Rough figures, taken from calculations and perturbed at random

1. MgO (Fm-3m, no. 225), Na on the Mg site adjacent to a Mg-site vacancy: approximate HSE06 transition level above valence band (-1/-2) 0.94 eV
2. monoclinic ZrO2 (P21/c), Ge on Zr's site next to interstitial O: approximate HSE06 transition level above valence band (+1/0) 1.25 eV
3. C (Fd-3m, no. 227), Al on a lattice site adjacent to a native C interstitial: approximate HSE06 (remark: the host may rearrange around Al_C–C_i(-3)) transition level above valence band (-2/-3) 5.16 eV
4. diamond cubic Si, vacancy: approximate HSE06 transition level above valence band (+1/0) 0.59 eV
5. α-quartz SiO2 (P3221, no. 154), native O interstitial adjacent to a native O interstitial: approximate HSE06 transition level above valence band (-1/-2) 5.29 eV
6. wurtzite ZnO (P63mc, no. 186), N on the O site adjacent to N on the O site: approximate HSE06 (remark: the host may rearrange around N_O–N_O(+3)) transition level above valence band (+3/+2) 0.76 eV
7. 4H-SiC (P63mc), Si on C's site next to interstitial O: approximate HSE06 transition level above valence band (0/-2) 2.95 eV
8. monoclinic HfO2 (P21/c), In on Hf's site next to Mg on Hf's site: approximate HSE06 (remark: the host may rearrange around In_Hf–Mg_Hf(+1); the host may rearrange around In_Hf–Mg_Hf(0)) transition level above valence band (+1/0) 1.04 eV